Estimated by a model fitted to DFT

ML-estimated HSE06 run on β-Ga2O3, La substituting for Ga as a nearest neighbour of I at a site normally held by O (remark: shallow levels aren't counted) finished: charge transition level (+4/+3) below the conduction band minimum = 3.85 eV
estimated HSE06 run on wurtzite AlN, nearest-neighbour configuration of one N atom in an interstitial position and Ni at an interstitial site (remark: shallow levels aren't counted) finished: ε(+2/+1) − E_V = 1.01 eV
estimated HSE06 run on diamond (C), H interstitial in the first coordination shell of a single N interstitial (remark: shallow levels aren't counted) finished: transition level below conduction band (0/-1) = 0.63 eV
ML-HSE06 run on 4H-SiC (P63mc), B in place of one Si atom paired with Te replacing a Si atom finished: reaction energy gain for B_Si(-1) + Te_Si(0) → B_Si–Te_Si(-1) = 0.41 eV